Estimates for ideal, clean interfaces

the InAs (110)/GaF3 (10-14) interface was studied in ML-estimated r2SCAN+rVV10, where its separation work equals 0.75 J m-2.

the WSi2 (001)/BaMoO3 (100) interface was studied in ML-estimated r2SCAN+rVV10, where its separation work equals 2.23 J m-2.

P21/m Ta2Se3(10-1) on Cmcm TiSi2(010) was studied in ML-estimated r2SCAN+rVV10, where its separation work equals 1.44 J m-2.

the W2C (101)/Ru (10-10) interface was studied in ML-estimated r2SCAN+rVV10, where its separation work equals 5.12 J m-2.

Within ML-estimated r2SCAN+rVV10, the ThNi2 (10-10)/LaSn3 (110) interface is found to have a separation work of 3.08 J m-2.

Within ML-estimated r2SCAN+rVV10, the HfTe3 (001)/RbCl (110) interface (remark: this method failed a lab check: work of separation) is found to have a separation work of 0.24 J m-2.

Within ML-estimated r2SCAN+rVV10, the Ti-terminated 312 MAX-type Ti3AlC2 (0001)–Cd (0001) interface (remark: this method has passed no lab check, and failed one on pairs that react) is found to have an ideal work of separation (W_sep) of 3.04 J m-2.

Within ML-estimated r2SCAN+rVV10, the Sb2Se3 (101)/KDyS2 (10-14) interface is found to have a separation work of 0.38 J m-2.